Surrogate-model predictions

With surrogate HSE06, we obtain for the C interstitial as a nearest neighbour of one F atom in place of a host O atom in α-Al2O3 a pair binding energy at total charge +5 of -1.53 eV.

Calculations on Mn substituting for Al paired with a H_i interstitial in wurtzite AlN with ML-estimated HSE06 yield a binding energy (positive if they attract) (Fermi level at the valence band's top) of -1.01 eV.

With surrogate HSE06, we obtain for the nearest-neighbour configuration of B occupying one Sn site and H at an interstitial site in rutile SnO2 a binding energy (positive if they attract) (between neutral defects) of 3.31 eV.

With surrogate HSE06, we obtain for W in interstitial configuration, q = 0 in orthorhombic Si2N2O a migration energy of 1.11 eV.

With ML-predicted HSE06, we obtain for the first-neighbour pair formed by Si on the Ge sublattice and one S atom in place of a host O atom in rutile GeO2 (remark: shallow levels aren't counted) a +2/0 charge-state transition energy above the VBM of 0.95 eV.

With estimated HSE06, we obtain for P on C's site next to Te on Si's site in 4H-SiC a binding energy (attraction positive) for P_C(+1) + Te_Si(0) → P_C–Te_Si(+1) of 0.34 eV.

Calculations on a nearest-neighbor pair of substitutional Te on the O sublattice and a F_O substitution in monoclinic HfO2 with ML-estimated HSE06 (remark: shallow levels aren't counted) yield a +5/+3 thermodynamic level (from VBM) of 1.09 eV.

Calculations on substitutional Y on the Si site adjacent to C at an interstitial site in β-Si3N4 with ML-estimated HSE06 (remark: shallow levels aren't counted) yield a ε(-2/-3) referenced to the valence band edge of 4.55 eV.

Calculations on a Cr_i interstitial beside Sb on the C site in diamond with estimated HSE06 yield a pair binding energy (Sb_C(+1) + Cr_i(-1) → Sb_C–Cr_i(0)) of 2.53 eV.

Calculations on a nearest-neighbor pair of Ti on the Ga site and substitutional Ge on the Ga sublattice in wurtzite GaN with estimated HSE06 (remark: shallow levels aren't counted) yield a thermodynamic charge transition level (+2/+1) from the valence band of 2.37 eV.

Calculations on a complex of an Ag atom occupying a Si site and As substituting for Si in c-Si with estimated HSE06 (remark: shallow levels aren't counted) yield a thermodynamic +1/0 level above the valence band of 0.32 eV.

Calculations on the 1NN complex of a single Mo atom replacing Ga with the C-on-Ga substitution in β-Ga2O3 (C2/m) with estimated HSE06 (remark: shallow levels aren't counted) yield a CBM-referenced depth of ε(+3/+2) of 2.26 eV.

Calculations on a complex of As replacing an O atom and an extra, interstitial O atom in α-quartz SiO2 with surrogate HSE06 (remark: shallow levels aren't counted) yield a ε(-1/-3) referenced to the valence band edge of 6.46 eV.

With ML-predicted HSE06, we obtain for potassium replacing a zinc atom next to rhenium replacing a zinc atom in zincite (ZnO) (remark: shallow levels aren't counted) a (+1/0) level measured from the valence band maximum of 2.38 eV.

Calculations on the Si interstitial [-2] in ZnSe (F-43m) (zinc-blende) with estimated r2SCAN yield a migration barrier of 0.88 eV.

Calculations on a V_Ti vacancy beside substitutional arsenic on the titanium sublattice in rutile TiO2 with ML-estimated HSE06 yield a binding energy (positive if they attract) (As_Ti(+1) + v_Ti(-4) → As_Ti–v_Ti(-3)) of 0.45 eV.

With estimated r2SCAN, we obtain for N migration by the vacancy mechanism in Cu (Fm-3m) (fcc, on Cu's site, paired with a vacancy of Cu) a migration barrier of 0.98 eV.

With ML-HSE06, we obtain for F replacing a P atom next to a missing P atom in ZB InP (remark: shallow levels aren't counted) a transition level for +2/+1 relative to the VBM of 0.49 eV.

Calculations on migration of interstitial germanium in ZnS (F-43m) (zinc-blende, charge +4) with ML-predicted r2SCAN yield a hopping barrier for long-range diffusion of 1.82 eV.

With ML-estimated HSE06, we obtain for a single H interstitial and Li at a site normally held by Ga side by side in zinc-blende GaP (F-43m) a binding energy in the neutral charge state of 2.84 eV.

With surrogate HSE06, we obtain for Ni_int in charge state +1 in La2O3 (hexagonal) an activation energy for migration of 0.66 eV.

With estimated HSE06, we obtain for diffusing C interstitials in the +2 charge state in GaAs (F-43m) (zinc-blende) a migration barrier of 1.13 eV.

With estimated HSE06, we obtain for Hf on the La site paired with Sb substituting for La in rhombohedral LaAlO3 (remark: shallow levels aren't counted) a transition level above valence band (+3/+1) of 3.02 eV.

With ML-estimated HSE06, we obtain for substitutional Se on the W sublattice beside Mo on the W site in 2H-WSe2 a complex binding energy, Mo_W(0) + Se_W(-1) → Mo_W–Se_W(-1) of 0 eV.

Calculations on the nearest-neighbour configuration of Al on the Hf sublattice and a single Fe atom replacing Hf in HfZrO4 (Pc) (an ordered alloy) with estimated HSE06 yield a reaction energy gain for Al_Hf(-1) + Fe_Hf(-2) → Al_Hf–Fe_Hf(-3) of -0.07 eV.

Calculations on a complex of the Cr-on-Ge substitution and the C_i defect at nearest-neighbour separation in SiGe, ordered as zinc blende (the real alloy is random) with ML-predicted HSE06 yield a neutral-state association energy of 1.12 eV.

Calculations on a nearest-neighbor pair of a vacant Ce site and W on the Ce site in ceria (CeO2) with surrogate HSE06 yield a binding energy (positive if they attract) (W_Ce(+2) + v_Ce(-4) → W_Ce–v_Ce(-2)) of 1.71 eV.

Calculations on As on Zr's site next to Sn on Zr's site in monoclinic ZrO2 (P21/c) with surrogate HSE06 (remark: shallow levels aren't counted) yield a ε(-3/-5) above the valence band maximum of 4.9 eV.

Calculations on a single Ag atom replacing Zn paired with Ga at a site normally held by In at nearest-neighbour distance in crystalline InGaZnO4, with Ga and Zn ordered in rows with ML-estimated HSE06 yield a binding energy for Ag_Zn(+1) + Ga_In(0) → Ag_Zn–Ga_In(+1) of 0.14 eV.

Calculations on Pd replacing a Ge atom paired with Se in place of one Ge atom in germanium with ML-predicted HSE06 yield an energy released by the reaction Pd_Ge(0) + Se_Ge(+2) → Pd_Ge–Se_Ge(+2) of 0.83 eV.

With surrogate r2SCAN, we obtain for the +2 state of Co_int in zinc-blende CdTe a migration barrier of 0.59 eV.

Calculations on vacancy-mediated Cl diffusion in Y3Al5O12 (Ia-3d) (garnet, on O's site, paired with a vacancy of O, charge +1) with ML-predicted r2SCAN yield a long-range migration barrier of 3.59 eV.